Estimates, from a fitted model

# ML-estimated band gap energy [electron volts]; ML-estimated atomic volume Ω [Å³]
Ba2GaTaO6: 4.32 13.2
Cs2Ta2PbO8: 3.01 16.7
Mn0.68Zn0.32O: 3.45 11.2
K5TlHg2Ge2Te9: 1.01 34
EuBrCl: 3.37 27
Hf0.4Ti0.6O2: 3.45 11.1
Mg0.1Sr2Ni0.9WO6: 3.18 12.2
KNb0.38V0.62O3: 3.02 15.8
Ge0.95Si0.05Te: 0.68 27
EuP2RuO8: 1.94 12.2
CsNa(NO3)2: 4.12 15.6
CuCO0.3S0.7NI0.04: 3.73 16.8
BaEr2Mn3O10: 1.76 11.6
Pd4N2I3: 0.93 22
Rb4ScS4H: 3.24 30
Gd3.68In0.32GaSbS9: 2.32 22